Q: What does ML-r2SCAN meta-GGA give for a dilute Mo solute in W [Im-3m]?
A: The heat of solution ΔH$_{sol}$ from the pure element is -0.11 eV.

Task: estimate the ML-r2SCAN meta-GGA result for Fr2TiTe3O12 [R-3m].
Answer: conduction-band effective mass 0.51 mₑ